Learned estimates of DFT results for known or invented materials (not simulated directly):

| Compound | Space group | System | Theory | Remark | Result |
|---|---|---|---|---|---|
| In0.5Ga0.5Sb/AlP0.625Sb0.375 on InP(001) | - | - | ML-HSE06 + SOC | this method failed a lab check | band offset CBM(second layer) − CBM(first layer) -0.11 eV |
| Li2BiSbTe4 | P2/m | - | ML-r2SCAN+rVV10 | - | bulk elastic modulus 36.0 GPa |
| SiO2/HfO2 (amorphous, oxide dipole layer with Sr/Na = 75/25) | - | - | ML-DFT (r2SCAN) | a learned potential made the glass; this method failed a lab check; the HfO2 is largely crystalline | change in threshold voltage -1.323 V |
| thorium dioxide (111) (fluorite structure)–yttrium(0001) interface | - | - | ML-r2SCAN+rVV10 with HSE06 band edges | - | Schottky barrier height for electrons 1.29 eV |
| Na4YSb3Se8 | R-3m | - | ML-DFT (r2SCAN) | - | m_e* 0.275 m_0 |
| NbAg | P4/nmm | - | ML-DFT (r2SCAN) | without LO-TO splitting | maximum zone-center phonon frequency (no LO-TO splitting) 238 cm-1 |
| KZnP | P4/nmm | P vacancy | ML-r2SCAN with HSE06 band edges | further charges may be stable | acceptor ionization energy (-/0) 1.45 eV |
| bcc V | - | Pt in dilute solid solution | ML-DFT (r2SCAN) | - | heat of solution ΔH_sol from the pure element -2.25 eV |
| LuScTe3 (2L) | - | - | ML-r2SCAN+rVV10 | this method failed a lab check | work of adhesion (W_ad) 0.282 J m⁻² |
| Y2IrO6 | P42/mnm | - | ML-DFT (r2SCAN) | - | static relative permittivity 23.4 |
| Na3Sr2PaSe6 | Pc | - | ML-hybrid DFT (HSE06) | - | predicted energy band gap 2.65 eV |
| Na2Zn2ThS5 | C2/m | - | ML-r2SCAN+rVV10 | - | directionally averaged lattice thermal conductivity κ_l at room temperature for a monoisotopic composition (Peierls–Boltzmann equation, r2SCAN) 1.37 W/(m·K) |
| AlO3 | P21/m | neutral O vacancy, O-rich | ML-r2SCAN+rVV10 | - | E_form 0.22 eV |
| amorphous Si74Mg14La9Sr3 oxide | - | - | ML-DFT (r2SCAN) | a learned potential made the glass | predicted energy gap including band tails 4.39 eV |
| HgBS | P-3m1 | - | ML-r2SCAN+rVV10 | - | predicted energy band gap 0.00 eV |
| FeSbO4 | I41md | (100) surface | ML-r2SCAN+U | - | VBM depth below vacuum 7.59 eV |
| titanium carbide (100)/ML gallium selenide contact | - | - | ML-r2SCAN+rVV10 | - | work of adhesion W_adh for rigid separation 0.40 J m⁻² |
| GaW electrode on zirconia, with 2 interfacial O atoms per nm² | - | - | ML-DFT (r2SCAN) | a learned potential made the glass; this method failed a lab check | Φ_m,eff 4.21 eV |
| Se47S53 glass | - | - | ML-hybrid DFT (HSE06) | a learned potential made the glass | predicted gap without tail states 2.71 eV |
| Ba3Y2Te6 | I4/mmm | neutral missing Te atom, Te-rich | ML-DFT (r2SCAN) | - | E_form 3.25 eV |
| In2FeNiTeO10 | P-421m | - | ML-r2SCAN+U | - | plasma energy ħω_p 0.90 eV |
| ZrxHf1−xO2 (x = 0.9) in contact with SiGe | - | - | ML-r2SCAN with hybrid band edges | a learned potential made the glass; this method failed a lab check | conduction band offset (insulator relative to the semiconductor) 1.52 eV |
| Cu2CdSnS4 | I-42m | - | ML-r2SCAN+rVV10 | - | directionally averaged lattice thermal conductivity κ_l at room temperature for a monoisotopic composition (Peierls–Boltzmann equation, r2SCAN) 6.2 W/(m·K) |
| Nb7Ni6Se5S18 | Cmcm | - | ML-r2SCAN+rVV10 | - | predicted energy band gap 0.00 eV |